Estimated by a model fitted to DFT

{"formula": "aluminum nitride", "case": "magnesium–sodium complex (Mg(Al)–Na(i))", "xc": "ML-predicted DFT-HSE06", "remark": "shallow levels aren't counted", "E(1+/0) - E_VBM [eV]": 0.2}
{"formula": "3C-silicon carbide", "case": "boron–nitrogen complex (B(C)–N(Si))", "xc": "ML-DFT-HSE06", "remark": "shallow levels aren't counted", "E(1+/0) - E_VBM [eV]": 0.32}
{"formula": "α-aluminum oxide", "case": "manganese–titanium complex (Mn(Al)–Ti(Al))", "xc": "ML-predicted DFT-HSE06", "remark": "shallow levels aren't counted", "E(3+/2+) - E_VBM [eV]": 0.29}
{"formula": "baddeleyite-type hafnia", "case": "arsenic–fluorine complex (As(O)–F(O))", "xc": "ML-estimated DFT-HSE06", "remark": "shallow levels aren't counted", "E(4+/3+) - E_VBM [eV]": 1.86}